Estimated by a model fitted to DFT

When the Ti_Ga-Ti_Ga pair in β-Ga2O3 is calculated with ML-predicted HSE06, the neutral-state association energy is 0 eV. When tin migration by the vacancy mechanism in NiSi2 (space group Fm-3m) (fluorite-type, on Si's site, paired with a vacancy of Si) is calculated with ML-estimated r2SCAN, the energy barrier for diffusion (excluding formation) is 1.84 eV. We ran ML-estimated HSE06 on the In_Ga-Na_Ga complex in wurtzite GaN and found that its pair binding energy (In_Ga(0) + Na_Ga(-2) → In_Ga–Na_Ga(-2)) is -0.06 eV. We ran ML-predicted HSE06 on a single Al atom replacing Y and C at an interstitial site side by side in bixbyite Y2O3 (remark: shallow levels aren't counted) and found that its ε(-1/-2) above the valence band maximum is 4 eV. When a nearest-neighbor pair of a H atom at an interstitial site and Ag in place of one In atom in bixbyite In2O3 (space group Ia-3) is calculated with estimated HSE06 (remark: shallow levels aren't counted), the location of ε(0/-1) above the valence band edge is 1.05 eV. When interstitial Be as a nearest neighbour of substitutional Ga on the Ge site in diamond-cubic Ge (space group Fd-3m) is calculated with ML-estimated HSE06 (remark: shallow levels aren't counted), the +1/-1 thermodynamic level below the CBM is 0.05 eV. When the -2 state of C_int in SnO2 (rutile) is calculated with ML-HSE06, the long-range migration barrier is 1.75 eV. We ran estimated HSE06 on vacancy-assisted Zr on C sites (with V_C) in charge state +2 in 3C-SiC and found that its migration barrier is 6.21 eV. We ran ML-predicted hybrid DFT (HSE06) on an interstitial vanadium atom adjacent to Br on a lattice site in Si-I (remark: shallow levels aren't counted) and found that its transition level below conduction band (+2/+1) is 0.74 eV. When one F atom in place of a host As atom directly beside Be occupying one B site in zinc-blende BAs is calculated with ML-estimated HSE06, the association energy for Be_B(-1) + F_As(+2) → Be_B–F_As(+1) is 2.17 eV. We ran estimated HSE06 on the Y_B substitutional defect and the V_B defect on neighbouring sites in cubic BN (remark: shallow levels aren't counted) and found that its distance of the -1/-2 level below the conduction band is 2.54 eV. We ran ML-estimated HSE06 on potassium replacing a lanthanum atom beside cadmium in place of one aluminum atom in rhombohedral LaAlO3 (remark: shallow levels aren't counted) and found that its position of the -1/-2 level above the VBM is 0.87 eV. We ran ML-estimated HSE06 on P on Mg's site next to interstitial Li in MgO (space group Fm-3m) (remark: shallow levels aren't counted) and found that its ε(0/-1) above the valence band maximum is 5.74 eV. When C_Te–V_Te pair with charge -1 in zinc-blende ZnTe is calculated with ML-predicted r2SCAN, the migration barrier is 2 eV. When O_Si with a neighbouring V_Si in TiSi2 (C54) is calculated with estimated r2SCAN, the migration barrier is 1.02 eV. When Br in place of one O atom next to Sr on the Ga site in crystalline InGaZnO4, with Ga and Zn ordered in rows is calculated with ML-estimated HSE06, the pair binding energy at total charge +1 is 0.7 eV. We ran ML-estimated HSE06 on substitutional iron on the cadmium sublattice next to a Te_Cd substitution in zinc-blende CdTe (remark: shallow levels aren't counted) and found that its ε(+1/0) above the valence band maximum is 0.05 eV. When Au(Rh) diffusing via V(Rh) in fcc Rh is calculated with ML-estimated r2SCAN, the activation energy for migration is 1.85 eV. We ran surrogate HSE06 on Cu on Ga's site next to F on As's site in zinc-blende GaAs and found that its charge-neutral pair binding energy is 2.78 eV. We ran ML-HSE06 on interstitial Cu next to interstitial O in alpha-quartz SiO2 (remark: shallow levels aren't counted) and found that its transition level above valence band (0/-1) is 3.94 eV. When the nearest-neighbour pair of interstitial Fe and one N atom in place of a host O atom in α-Al2O3 is calculated with estimated HSE06, the binding energy of the complex formed via N_O(-1) + Fe_i(0) → N_O–Fe_i(-1) is 0.28 eV. When Be on Hf's site next to Sr on Hf's site in monoclinic HfO2 is calculated with estimated HSE06, the energy released by the reaction Be_Hf(0) + Sr_Hf(0) → Be_Hf–Sr_Hf(0) is 2.13 eV. We ran surrogate HSE06 on Lu_int(+1) in HfSiO4 (zircon-type) and found that its migration enthalpy is 0.56 eV. When a nearest-neighbor pair of sulfur at a nitrogen site and chlorine substituting for nitrogen in 2H-AlN is calculated with ML-estimated HSE06, the binding energy (positive if they attract) (between neutral defects) is 0.24 eV. We ran ML-predicted HSE06 on the Nb_La-Sr_La complex in hexagonal La2O3 (space group P-3m1) (remark: shallow levels aren't counted) and found that its E(-2/-3) − E_VBM is 5.17 eV. When N on O's site next to W on Ti's site in anatase TiO2 is calculated with ML-estimated HSE06 (remark: shallow levels aren't counted), the +1/0 level below the conduction band minimum is 0.16 eV. When vacancy-mediated F_Ti (V_Ti partner) in rock-salt TiC is calculated with ML-estimated r2SCAN, the migration energy is 4.57 eV. We ran surrogate HSE06 on Al on W's site next to interstitial H in bulk 2H-WS2 and found that its binding energy (positive if they attract) (Al_W(-3) + H_i(+1) → Al_W–H_i(-2)) is 2.04 eV. We ran estimated HSE06 on substitutional As on the Hf site directly beside interstitial H in Hf0.5Zr0.5O2 in hafnia's polar orthorhombic form, with Hf and Zr in alternate (001) planes and found that its binding energy (positive if they attract) (between neutral defects) is 2.92 eV. When the Mo interstitial with charge +3 in litharge-type SnO is calculated with surrogate HSE06, the migration enthalpy is 1.36 eV. We ran ML-r2SCAN on the +2 state of Si interstitial in cuprite Cu2O and found that its migration enthalpy is 0.75 eV. We ran estimated HSE06 on the Mg_Ca-Mn_i pair in cubic CaF2 (remark: shallow levels aren't counted) and found that its energy of the +3/+2 transition above the valence band top is 2.63 eV.